Properties predicted by machine learning for known or invented materials (not simulated directly).

According to ML-r²SCAN shifted to the HSE06 gap, C9H7CrNO3 [P-1] has a zero-frequency electronic birefringence Δn(0) of 0.188.
At the ML-r²SCAN shifted to the HSE06 gap level, Rb3NaMo2O8 [C2/c] shows a zero-frequency electronic birefringence Δn(0) of 0.029.
According to ML-r²SCAN+rVV10 shifted to the HSE06 gap, RbNbOI4 [C2] has a zero-frequency electronic birefringence Δn(0) of 0.35.
At the ML-r²SCAN+rVV10 shifted to the HSE06 gap level, AgCu(NH₃)₄(SON)₃ [C2/m] shows a zero-frequency electronic birefringence Δn(0) of 0.226.
According to ML-r²SCAN shifted to the HSE06 gap, Sr₂SmVO₆ [C2/m] has a zero-frequency electronic birefringence Δn(0) of 0.0242.
According to ML-r²SCAN+rVV10 shifted to the HSE06 gap, Y3BeCdIn3Te8 [P21/c] has a zero-frequency electronic birefringence Δn(0) of 0.149.
According to ML-r²SCAN shifted to the HSE06 gap, CsAcS₂ [R-3m] has a zero-frequency electronic birefringence Δn(0) of 0.056.
At the ML-r²SCAN shifted to the HSE06 gap level, HfZrSb₂O₈ [P2/c] shows a zero-frequency electronic birefringence Δn(0) of 0.095.
According to ML-r²SCAN+U shifted to the HSE06 gap, BeAlMoO4 [Pnma] has a zero-frequency electronic birefringence Δn(0) of 0.055.
According to ML-r²SCAN shifted to the HSE06 gap, Sm₃B₃Mo₂O₁₅ [Pnma] has a zero-frequency electronic birefringence Δn(0) of 0.032.
According to ML-r²SCAN+rVV10 shifted to the HSE06 gap, YTiO₃(SbO₃) [Cmce] has a zero-frequency electronic birefringence Δn(0) of 0.105.
According to ML-r²SCAN shifted to the HSE06 gap + SOC, Li₂MnCl₄ [I-42d] has a zero-frequency electronic birefringence Δn(0) of 0.0140.